Output of a DFT surrogate:

| crystal | symmetry | theory | Fermi velocity vF (rms) [×10⁵ m/s] |
|---|---|---|---|
| BaHfIr | P4/nmm | ML-r2SCAN | 3.0 |
| Ca8Al3Zn21Pt16 | Aem2 | ML-r2SCAN | 5.0 |
| CaPtNi3 | Pnma | ML-r2SCAN | 2.9 |
| ScAl3Ga4Rh4 | Pbam | ML-r2SCAN | 4.8 |
| Ti2GeSi3 | Pmmn | ML-r2SCAN | 4.7 |
| Ba2Pd6GeB | R-3m | ML-r2SCAN | 3.4 |
| CaMn3Cu2 | P6/mmm | ML-r2SCAN | 3.4 |
| LaZn7Hg2Ru | Pmna | ML-r2SCAN | 5.0 |
| TiNb15ZnCu12Si14 | P2/m | ML-r2SCAN | 3.1 |
| V6Fe2Ag4CN3 | P1 | ML-r2SCAN | 2.0 |
| VAlAu4 | Pmmm | ML-r2SCAN | 4.8 |
| SrCa2Ni6 | P6/mmm | ML-r2SCAN | 3.4 |
| ZrZnGa | P-6m2 | ML-r2SCAN | 5.5 |
| Sr2PtZn3Ge4 | P-42m | ML-r2SCAN | 7.2 |
| CeWP2 | Pnma | ML-r2SCAN | 2.1 |
| VMn2Si6 | C222 | ML-r2SCAN | 1.7 |
| Ta2Rh5AlB2 | P4/mbm | ML-r2SCAN | 4.0 |
| Sc5CuIn4 | P4/mmm | ML-r2SCAN | 4.1 |
| Hf2CeFe2Rh2As4 | Pm | ML-r2SCAN | 1.5 |
| Ta6WCo | Cmmm | ML-r2SCAN | 4.5 |
| YbIr3Si2 | P6/mmm | ML-r2SCAN | 3.7 |
| Ti2Nb3Pd | P-1 | ML-r2SCAN | 2.7 |
| Sc6Ge2P3Se | C2/m | ML-r2SCAN | 5.0 |
| Zn3Pd2PtAu3 | P-62m | ML-r2SCAN | 9 |